Estimated by a model fitted to DFT

{"compound": "o-HfO2", "space_group": "Pca21", "system": "B atom occupying a Hf site paired with Ti on the Hf site", "method": "ML-estimated HSE06", "binding energy associated with B_Hf(-2) + Ti_Hf(-2) → B_Hf–Ti_Hf(-4) [eV]": -0.11}